Estimated by a model fitted to DFT

formula	space group	system	functional	remark	result
AlN	-	Zn substituting for Al complexed with Te substituting for N	estimated hybrid DFT (HSE06)	-	binding energy E_b for (Te_N-Zn_Al)¹⁺ formed from Te_N¹⁺ + Zn_Al⁰ (energy cost of separating the pair) 1.73 eV
4H-SiC	P63mc	Cl on C's site next to N on C's site	ML-predicted hybrid DFT (HSE06)	-	binding energy E_b for (Cl_C-N_C)¹⁻ formed from Cl_C¹⁻ + N_C¹⁺ + e⁻ (energy cost of separating the pair) 0.82 eV
sinoite (Si2N2O)	-	Nb substituting for Si complexed with C substituting for O	ML-predicted hybrid DFT (HSE06)	-	binding energy E_b for neutral pair from neutral constituents (energy cost of separating the pair) 1.97 eV
GaAs	-	vacant As site complexed with As on the Ga site	estimated hybrid DFT (HSE06)	shallow levels aren't counted	double donor level (2+/1+) above E_v 0.16 eV
Al2O3	R-3c	Zr migration by the interstitial mechanism, corundum, charge 0	ML-DFT (r2SCAN)	-	migration barrier 2.15 eV
HfZrO4	Pc, no. 7	Si substituting for Zr complexed with Al substituting for Zr, alloy with ordered site occupancy	ML-estimated hybrid DFT (HSE06)	-	binding energy E_b for Fermi level in the middle of the gap (energy cost of separating the pair) 0.65 eV
baddeleyite-type HfO2	-	Ca substituting for Hf complexed with Ca substituting for Hf	surrogate hybrid DFT (HSE06)	-	binding energy E_b for (Ca_Hf-Ca_Hf)²⁻ formed from Ca_Hf²⁻ + Ca_Hf⁰ (energy cost of separating the pair) 0.86 eV
HfSiO4	I41/amd	As migration by the interstitial mechanism, zircon-type, charge +5	ML-predicted DFT (r2SCAN)	-	migration barrier 1.73 eV
h-BN	P63/mmc	C on B's site next to Na on B's site	surrogate hybrid DFT (HSE06)	-	binding energy E_b for (C_B-Na_B)⁰ formed from C_B¹⁺ + Na_B¹⁻ (energy cost of separating the pair) 2.18 eV
hexagonal La2O3	P-3m1, no. 164	Ti substituting for La complexed with Al substituting for La	ML-predicted hybrid DFT (HSE06)	-	binding energy E_b for (Al_La-Ti_La)¹⁺ formed from Al_La⁰ + Ti_La¹⁺ (energy cost of separating the pair) 0.31 eV
quartz (SiO2)	P3_221, no. 154	Ga substituting for O complexed with As substituting for Si	surrogate hybrid DFT (HSE06)	-	binding energy E_b for (As_Si-Ga_O)¹⁺ formed from As_Si¹⁺ + Ga_O⁰ (energy cost of separating the pair) 2.71 eV
monoclinic ZrO2	P21/c	F on O's site next to interstitial Cr	ML-hybrid DFT (HSE06)	-	binding energy E_b for neutral pair from neutral constituents (energy cost of separating the pair) 0.68 eV
Si	-	Li interstitial defect complexed with Se on a lattice site	ML-predicted hybrid DFT (HSE06)	-	binding energy E_b for neutral pair from neutral constituents (energy cost of separating the pair) 0.54 eV
MgO	Fm-3m	P on O's site next to Zn on Mg's site	surrogate hybrid DFT (HSE06)	shallow levels aren't counted	donor ionization energy (1+/0) 4.32 eV
GaN	-	Re hopping between interstitial positions, triply positive	ML-estimated hybrid DFT (HSE06)	-	migration barrier 1.52 eV
Ge	-	Be interstitial defect complexed with P on a lattice site	surrogate hybrid DFT (HSE06)	-	binding energy E_b for neutral pair from neutral constituents (energy cost of separating the pair) 0.46 eV
rhombohedral perovskite LaAlO3	-	Ni substituting for Al complexed with Li substituting for La	estimated hybrid DFT (HSE06)	-	binding energy E_b for (Li_La-Ni_Al)¹⁺ formed from Li_La⁰ + Ni_Al¹⁺ (energy cost of separating the pair) 0.98 eV
bixbyite In2O3	-	Si substituting for In complexed with As substituting for O	ML-hybrid DFT (HSE06)	-	binding energy E_b for (As_O-Si_In)⁰ formed from As_O¹⁻ + Si_In¹⁺ (energy cost of separating the pair) 1.34 eV
zinc-blende InP	F-43m	F on P's site next to Ge on In's site	surrogate hybrid DFT (HSE06)	-	binding energy E_b for neutral pair from neutral constituents (energy cost of separating the pair) 0.84 eV
ZnS	F-43m	Co migration by the interstitial mechanism, zinc-blende, charge +2	estimated DFT (r2SCAN)	-	migration barrier 0.51 eV
2H-WS2	-	Mo substituting for W complexed with As substituting for S	ML-predicted hybrid DFT (HSE06)	-	binding energy E_b for (As_S-Mo_W)¹⁻ formed from As_S¹⁻ + Mo_W⁰ (energy cost of separating the pair) -0.12 eV
β-Ga2O3	C2/m, no. 12	Na substituting for Ga complexed with Na substituting for Ga	estimated hybrid DFT (HSE06)	shallow levels aren't counted	triple acceptor level (2−/3−) above E_v 2.08 eV
SnO	P4/nmm	S migration by the interstitial mechanism, tetragonal, charge +2	ML-predicted DFT (r2SCAN)	-	migration barrier 0.86 eV
2H-WSe2	P63/mmc	Cl on Se's site next to F on Se's site	estimated hybrid DFT (HSE06)	-	binding energy E_b for (Cl_Se-F_Se)²⁺ formed from Cl_Se¹⁺ + F_Se¹⁺ (energy cost of separating the pair) 0.02 eV
rock-salt TaC	Fm-3m, no. 225	diffusion of the I_C-Va_C complex	ML-estimated DFT (r2SCAN)	-	migration barrier 3.89 eV
zinc-blende SiGe	-	C substituting for Ge complexed with Ag substituting for Si, alloy with ordered site occupancy	estimated hybrid DFT (HSE06)	-	binding energy E_b for Fermi level at the conduction band minimum (energy cost of separating the pair) 0.75 eV
W	-	diffusion of the Mn_W-Va_W complex	ML-estimated DFT (r2SCAN)	-	migration barrier 1.96 eV
CdTe	-	C hopping between interstitial positions, doubly positive	ML-hybrid DFT (HSE06)	-	migration barrier 0.97 eV